# Learned estimates of DFT results for real and hypothetical materials

Compound & Symmetry & Case & Theory & Directionally averaged lattice thermal conductivity κ$_{l}$ at 300 K for a monoisotopic composition (Peierls–Boltzmann equation, r2SCAN) [W/(m K)] \\
\hline
NaSrCaSiO$_{4}$F & Ima2, No. 46 & temperature: 300 & ML-r²SCAN & 1.94 \\